Estimated by a model fitted to DFT

Crystal & Functional & Remark & W$_{sep}$ [J/m2] \\
\hline
Ta (110) (Im$\bar{3}$m) on top of BaMoO$_{3}$ (100) (Pm$\bar{3}$m) & ML-predicted r2SCAN+rVV10 & - & 3.77 \\
Cmcm CrB(010) on Pnnm Pd2B(010) & ML-predicted r2SCAN+rVV10 & - & 3.96 \\
TaSb$_{2}$ (001) (C2/m) on top of ScSb (100) (Fm$\bar{3}$m) & ML-predicted r2SCAN+rVV10 & - & 1.64 \\
CoSi (100) (P2$_{1}$3) on top of V (110) (Im$\bar{3}$m) & ML-predicted r2SCAN+rVV10 & - & 4.9 \\
Pm-3m TmAu(110) on P63/mmc BaNiO3(10-10) & ML-predicted r2SCAN+rVV10 & this method failed a lab check: work of separation & 3.08 \\
Cu (001)–VC (001) (rock salt type) interface & ML-predicted r2SCAN+rVV10 & this method has passed no lab check, and failed one on pairs that react & 2.49 \\
FeCo (110) (Pm$\bar{3}$m) on top of NaHoS$_{2}$ (0001) (R$\bar{3}$m) & ML-predicted r2SCAN+rVV10 & this method failed a lab check: work of separation & 0.51 \\
VIr$_{3}$ (100) (Pm$\bar{3}$m) on top of BN (110) (F$\bar{4}$3m) & ML-predicted r2SCAN+rVV10 & this method failed a lab check: work of separation & 3.17 \\
AgInSe$_{2}$ (101) (I$\bar{4}$2d) on top of Ca$_{3}$GeO (121) (Imma) & ML-predicted r2SCAN+rVV10 & - & 1.42 \\
Cu$_{2}$SnTe$_{3}$ (010) (Imm2) on top of Nb$_{3}$Pt (110) (Pm$\bar{3}$n) & ML-predicted r2SCAN+rVV10 & - & 2.89 \\
CaH$_{2}$ (100) (Pnma) on top of YPtSb (110) (F$\bar{4}$3m) & ML-predicted r2SCAN+rVV10 & - & 1.18 \\
FePt (100) (P4/mmm) on top of In$_{2}$Ge$_{2}$O$_{7}$ (110) (C2/m) & ML-predicted r2SCAN+rVV10 & this method failed a lab check: work of separation & 1.99 \\
W (110) (Im$\bar{3}$m) on top of LaGa$_{2}$ (10$\bar{1}$2) (P6/mmm) & ML-predicted r2SCAN+rVV10 & - & 3.19 \\
CoSn$_{2}$ (110) (I4/mcm) on top of BeAl$_{2}$O$_{4}$ (100) (Pnma) & ML-predicted r2SCAN+rVV10 & this method failed a lab check: work of separation & 1.53 \\
W$_{2}$C (101) (Pbcn) on top of HfB$_{2}$ (10$\bar{1}$1) (P6/mmm) & ML-predicted r2SCAN+rVV10 & - & 4.57 \\
P6/mmm AlB2(10-11) on R-3m RbSmSe2(10-14) & ML-predicted r2SCAN+rVV10 & this method failed a lab check: work of separation & 0.74 \\